GaAs0.875P0.125/In0.25Al0.75As0.5Sb0.5 on InP(001) by ML-HSE06 + spin-orbit coupling (remark: this method failed a lab check) -> conduction band offset ΔE_c (positive if lower in the first layer) 0.71 eV
interface of InGaN (In fraction 0.1875) with GaN (substrate: Mg0.3125Zn0.6875O(0001)) by ML-HSE06 + spin-orbit coupling (remark: this method failed a lab check) -> conduction band offset ΔE_c (positive if lower in the first layer) 0.46 eV
interface of SiGe (Ge fraction 0.1875) with InAlP (In fraction 0.0625) (substrate: GaAs(110)) by ML-HSE06 + spin-orbit coupling (remark: this method failed a lab check) -> conduction band offset ΔE_c (positive if lower in the first layer) 0.13 eV
interface of In0.3125Ga0.6875As0.0625P0.9375 with ZnMgSe (Zn fraction 0.75) (substrate: In0.1875Ga0.8125P(001)) by ML-HSE06 + spin-orbit coupling (remark: this method failed a lab check) -> conduction band offset ΔE_c (positive if lower in the first layer) -0.13 eV
interface of ZnSTe (Te fraction 0.4375) with HgZnSe (Hg fraction 0.625) (substrate: In0.375Ga0.625As(001)) by ML-HSE06 + spin-orbit coupling (remark: this method failed a lab check) -> conduction band offset ΔE_c (positive if lower in the first layer) -1.57 eV
Zn0.4375Mg0.5625Se/GaAs0.3125Sb0.6875 on InP(001) by ML-HSE06 + spin-orbit coupling (remark: this method failed a lab check) -> conduction band offset ΔE_c (positive if lower in the first layer) -0.19 eV
interface of Si0.9375Ge0.03125Sn0.03125 with SiGe (Ge fraction 0.96875) (substrate: GaAs(110)) by ML-HSE06 + spin-orbit coupling (remark: this method failed a lab check) -> conduction band offset ΔE_c (positive if lower in the first layer) 0.39 eV
interface of AlGaAs (Al fraction 0.8125) with AlGaAs (Al fraction 0.4375) (substrate: InP(001)) by ML-HSE06 + spin-orbit coupling (remark: this method failed a lab check) -> conduction band offset ΔE_c (positive if lower in the first layer) -0.02 eV